Estimated by a model fitted to DFT

zinc-blende InP, Fe on In's site next to interstitial C / surrogate HSE06 (remark: shallow levels aren't counted) / thermodynamic charge transition level (+1/0) from the valence band: 0.87 eV
4H-SiC, Fe atom at an interstitial site [+3] / ML-estimated HSE06 / migration enthalpy: 2.84 eV
YOF (R-3m), As migration by the interstitial mechanism, rhombohedral, charge +3 / ML-estimated r2SCAN / migration energy: 1.83 eV
fluorite CaF2, Ge_Ca-V_Ca pair in the -2 charge state / ML-estimated HSE06 / migration barrier: 1.73 eV
monoclinic ZrO2 (P21/c), Ge substituting for Zr adjacent to Ba occupying one Zr site / ML-predicted HSE06 / pair binding energy for a Fermi level at the conduction band's bottom: -0.27 eV
α-Al2O3, complex of the Ag_Al substitutional defect and N at an interstitial site at nearest-neighbour separation / ML-HSE06 (remark: shallow levels aren't counted) / transition level for -1/-2 relative to the VBM: 3.94 eV
HfO2 (P21/c), 0 state of Te_O–V_O pair, monoclinic / ML-HSE06 / long-range migration barrier: 3.42 eV
C (Fd-3m), aluminum replacing a carbon atom next to an extra, interstitial oxygen atom / surrogate HSE06 (remark: shallow levels aren't counted) / thermodynamic charge transition level (-1/-3) from the valence band: 4.68 eV